Machine-learning estimates, not calculations

With ML-estimated HSE06, we obtain for interstitial Na directly beside an extra Cr atom between lattice sites in rutile SnO2 (remark: shallow levels aren't counted) a location of ε(+3/+2) above the valence band edge of 1.99 eV.

With ML-predicted HSE06, we obtain for the C_La-Si_La pair in hexagonal La2O3 an energy released by the reaction C_La(+1) + Si_La(+1) → C_La–Si_La(+2) of 0.74 eV.

Calculations on Se_int in the 0 charge state in zinc-blende AlAs with estimated HSE06 yield an energy barrier for diffusion (excluding formation) of 1.21 eV.

Calculations on Cl on O's site next to W on Ga's site in β-Ga2O3 with ML-estimated HSE06 (remark: shallow levels aren't counted) yield a depth of the +2/+1 level below the CBM of 1.23 eV.

Calculations on the 1NN complex of one Si atom in place of a host Ge atom with Sn at a site normally held by Ge in germanium with ML-predicted HSE06 yield a complex binding energy with E_F at the conduction band's bottom of 0.01 eV.

Calculations on Hf_B + V_B complex in charge state -4 in BAs (zinc-blende) with ML-estimated r2SCAN yield a kinetic barrier to long-range diffusion of 3.65 eV.

With estimated HSE06, we obtain for a nearest-neighbor pair of an In vacancy and C at an O site in c-In2O3 a stabilization energy of the pair in C_O(+2) + v_In(0) → C_O–v_In(+2) of 6.47 eV.

Calculations on a complex of vanadium at an interstitial site and a single vacancy in silicon with ML-estimated HSE (remark: shallow levels aren't counted) yield a (+/0) donor level above the valence band of 0.35 eV.

Calculations on one P atom in place of a host Al atom paired with a single Cl atom replacing O at nearest-neighbour distance in α-Al2O3 with estimated HSE06 yield a pair binding energy for a Fermi level at the conduction band's bottom of 2.82 eV.

With ML-estimated HSE06, we obtain for a single Na atom replacing Sr and Ge on the Ti sublattice side by side in tetragonal SrTiO3 a binding energy in the neutral charge state of -0.14 eV.

With ML-estimated HSE06, we obtain for the N interstitial adjacent to W occupying one Cd site in zinc-blende CdTe (F-43m) (remark: shallow levels aren't counted) a thermodynamic charge transition level (+1/0) from the valence band of 1.05 eV.

With estimated r2SCAN, we obtain for the +1 state of Pt atom at an interstitial site in C (diamond-cubic) a migration barrier of 3.64 eV.

Calculations on interstitial Fe beside the O vacancy in rutile GeO2 (P42/mnm) with ML-HSE06 yield a fixed-charge binding energy for v_O(+1) + Fe_i(+1) → v_O–Fe_i(+2) of 1.22 eV.

Calculations on the Cd_Ga-V_Ga pair with charge -3 in wurtzite GaN with ML-predicted r2SCAN yield a rate-limiting migration barrier of 2.16 eV.

Calculations on Al occupying one Si site directly beside Ag at a site normally held by Si in α-quartz SiO2 (P3221) with ML-HSE06 (remark: shallow levels aren't counted) yield a 0/-1 charge-state transition energy above the VBM of 1.72 eV.

Calculations on interstitial C and Li on the Hf sublattice on neighbouring sites in monoclinic HfO2 with ML-estimated HSE06 yield an energy gain upon Li_Hf(-3) + C_i(+4) → Li_Hf–C_i(+1) of 5.04 eV.

Calculations on the nearest-neighbour configuration of a single Li interstitial and Cl on the O sublattice in wurtzite ZnO with ML-estimated HSE06 yield a binding energy (positive if they attract) (Cl_O(+1) + Li_i(+1) → Cl_O–Li_i(+2)) of -0.43 eV.

With ML-predicted HSE06, we obtain for W on Sn's site next to Zr on Sn's site in litharge-type SnO (remark: shallow levels aren't counted) a transition level below conduction band (+1/0) of 0.09 eV.

With ML-predicted HSE06, we obtain for a nearest-neighbor pair of molybdenum substituting for yttrium and lanthanum on the yttrium site in C-type Y2O3 (remark: shallow levels aren't counted) a 0/-1 level, VBM-referenced of 5 eV.

With ML-HSE06, we obtain for Li substituting for Be paired with Sr at a Be site in wurtzite BeO (P63mc) a pair binding energy for a Fermi level at the valence band's top of 0.72 eV.

Calculations on the As_N-Sn_B pair in h-BN (P63/mmc) with ML-predicted HSE06 (remark: shallow levels aren't counted) yield a +1/0 charge-state transition energy above the VBM of 3 eV.

Calculations on a complex of a Na_Mg substitution and an Y atom occupying a Mg site in rock-salt MgO with surrogate HSE06 yield an energy released by the reaction Na_Mg(-1) + Y_Mg(+1) → Na_Mg–Y_Mg(0) of 0.43 eV.

Calculations on Sr on Ti's site next to interstitial Cu in anatase TiO2 (I41/amd) with surrogate HSE06 yield a binding energy of the complex formed via Sr_Ti(-2) + Cu_i(+2) → Sr_Ti–Cu_i(0) of 0.46 eV.

Calculations on the Y_Al substitutional defect directly beside a single S atom replacing N in wurtzite AlN (P63mc) with ML-estimated HSE06 (remark: shallow levels aren't counted) yield a transition level above valence band (+1/0) of 5.04 eV.